Estimates, from a fitted model

ML-estimated mean atomic volume [Å³]
O8S3Ti | 14.2
Br3O10Zn8 | 15.4
B15Nb3Rh7 | 9.6
NiSe1.14S0.86 | 16.8
Al21P6W2 | 16.7
Br5Ho2Li | 27
Te3H3C4S2Br | 19.5
EuMgO5Sm2 | 13.6
AsNi2O2SbSm2 | 17.0
Dy2Er6Ge3 | 26
NaOZn | 15.3
Br4ClH9OSe | 16.8
AuH3O | 11.0
Ir2Li3O6 | 9.7
C2RuTm | 12.4
C2CaPS9 | 25